Approximate values from a learned model for possibly hypothetical materials:

Pd(001) on Mg2SiO4(100) (olivine structure) by ML-r2SCAN+rVV10 with HSE06 band edges -> n-type Schottky barrier 4.0 eV
Co2FeTl6I3Cl9 (P-3m1) by ML-r2SCAN+U+rVV10 -> effective mass of holes 4 m_0
RuAl3RaO8 (I4/mcm) by ML-r2SCAN, quasi-harmonic to first order -> αV/3 at 300 K (r2SCAN) 5 ppm/°C
Ca2Ge (Fm-3m), (111) surface by ML-r2SCAN meta-GGA -> valence band maximum below the vacuum level 2.8 eV
hexagonal GaN(11-20)/monoclinic Ta2O5(100) junction by ML-r2SCAN+rVV10 with HSE06 band edges -> hole barrier from GaN into Ta2O5 1.3 eV
cubic SrO(100)/cubic Si(100), fit 3 by ML-r2SCAN+rVV10 (remark: this method failed a lab check) -> work per unit area to separate the interface into two free surfaces 1.1 J m⁻²
amorphous Ag19Si21Te60 by ML-r2SCAN with HSE06's shift (remark: a learned potential made the glass; this method failed a lab check) -> estimated Tauc gap energy ET 0.6 eV
Cs2Sc2B2P4O18Li2 (P1) by ML-r2SCAN meta-GGA -> r2SCAN electronic dielectric constant 2.6